Surrogate-model predictions

Q: What does ML-estimated r2SCAN+rVV10 give for Ti(0001) on BiOCl(001) (matlockite structure) (remark: this method failed a lab check: a work of adhesion's change between two substrates)?
A: The reversible work per unit area to separate the interface into two free surfaces is 2.15 J m⁻².

Q: What does ML-estimated r2SCAN+rVV10 give for Fm-3m Pd(111)/P6/mmm YB2(10-11)?
A: The work per unit area to separate the interface into two free surfaces is 3.91 J m⁻².

Task: estimate the ML-estimated r2SCAN+rVV10 result for R-3m B6P(10-11)/Pm-3m CsAu(110).
Answer: work per unit area to separate the interface into two free surfaces 1.13 J m⁻²

Task: estimate the ML-estimated r2SCAN+rVV10 result for Pm-3m LaZn(110) on I-42d CdSnAs2(110) (remark: this method failed a lab check: work of separation).
Answer: work per unit area to separate the interface into two free surfaces 1.81 J m⁻²

Task: estimate the ML-estimated r2SCAN+rVV10 result for R-3c TeO3(10-11)/I-42d SiO2(101).
Answer: work per unit area to separate the interface into two free surfaces 2.85 J m⁻²

Task: estimate the ML-estimated r2SCAN+rVV10 result for I4/mcm W2B(211)/P6_3/mmc Ti2GaC(0001).
Answer: work per unit area to separate the interface into two free surfaces 5.5 J m⁻²

Task: estimate the ML-estimated r2SCAN+rVV10 result for P6_3/mmc Er(10-10)/R-3m CaCN2(01-12) (remark: this method failed a lab check: work of separation).
Answer: work per unit area to separate the interface into two free surfaces 1.28 J m⁻²

Q: What does ML-estimated r2SCAN+rVV10 give for P4/nmm SrHBr(001) on P63/mmc LiO(10-12)?
A: The work per unit area to separate the interface into two free surfaces is 0.57 J m⁻².

Q: What does ML-estimated r2SCAN+rVV10 give for I4/mmm Ba2ZrO4(001)/Fm-3m NaI(100)?
A: The work per unit area to separate the interface into two free surfaces is 0.3 J m⁻².

Task: estimate the ML-estimated r2SCAN+rVV10 result for P-6m2 TaN(11-20)/Cmcm Pd3S(110).
Answer: work per unit area to separate the interface into two free surfaces 3.31 J m⁻²

Q: What does ML-estimated r2SCAN+rVV10 give for C2/m CuAl(10-1) on Fd-3m ZnGa2O4(111) (remark: this method failed a lab check: work of separation)?
A: The work per unit area to separate the interface into two free surfaces is 3.02 J m⁻².

Q: What does ML-estimated r2SCAN+rVV10 give for P6/mmm YCu5(10-10)/P-6m2 LiPd(10-10)?
A: The work per unit area to separate the interface into two free surfaces is 3.13 J m⁻².

Q: What does ML-estimated r2SCAN+rVV10 give for Pm-3m TiIr3(100) on Fm-3m NiSi2(111)?
A: The work per unit area to separate the interface into two free surfaces is 4.64 J m⁻².

Q: What does ML-estimated r2SCAN+rVV10 give for I4/mmm Hf3Te2(001)/Pm-3n W(100)?
A: The work per unit area to separate the interface into two free surfaces is 1.8 J m⁻².

Q: What does ML-estimated r2SCAN+rVV10 give for R-3m RbTmS2(0001)/Fd-3m Si(110)?
A: The work per unit area to separate the interface into two free surfaces is 0.29 J m⁻².

Q: What does ML-estimated r2SCAN+rVV10 give for Ta(110) on ZrC(110) (rock salt structure) (remark: this method has passed no lab check, and failed one on pairs that react)?
A: The reversible work per unit area to separate the interface into two free surfaces is 4.87 J m⁻².

Task: estimate the ML-estimated r2SCAN+rVV10 result for P4/mmm FePt(001)/P6/mmm ThNi2(10-10).
Answer: work per unit area to separate the interface into two free surfaces 4.66 J m⁻²

Q: What does ML-estimated r2SCAN+rVV10 give for P213 PdGa(110) on Pm-3m LuPd(100)?
A: The work per unit area to separate the interface into two free surfaces is 3.41 J m⁻².

Q: What does ML-estimated r2SCAN+rVV10 give for I41/amd YSi2(103) on P63/mmc Os(10-10)?
A: The work per unit area to separate the interface into two free surfaces is 3.93 J m⁻².

Q: What does ML-estimated r2SCAN+rVV10 give for P6/mmm LaCu2(10-11)/Im-3m K(110)?
A: The work per unit area to separate the interface into two free surfaces is 0.69 J m⁻².

Q: What does ML-estimated r2SCAN+rVV10 give for R-3m MoB2(01-12)/Fm-3m TaN(100)?
A: The work per unit area to separate the interface into two free surfaces is 3.58 J m⁻².

Task: estimate the ML-estimated r2SCAN+rVV10 result for Fm-3m Co(100)/Pnma BaBr2(100) (remark: this method failed a lab check: work of separation).
Answer: work per unit area to separate the interface into two free surfaces 0.74 J m⁻²

Q: What does ML-estimated r2SCAN+rVV10 give for Im-3m Mo(111)/F-43m AlSb(111)B (remark: this method failed a lab check: work of separation)?
A: The work per unit area to separate the interface into two free surfaces is 3.35 J m⁻².

Q: What does ML-estimated r2SCAN+rVV10 give for Fm-3m Ag(111) on Cmcm Hf3AlN(010)?
A: The work per unit area to separate the interface into two free surfaces is 3.06 J m⁻².